Surrogate-model predictions

1. HfO2 in Pca21, N on O's site next to Nb on Hf's site: ML-estimated HSE06 hybrid DFT binding energy (positive if they attract) (N_O(+1) + Nb_Hf(+1) → N_O–Nb_Hf(+2)) 0.2 eV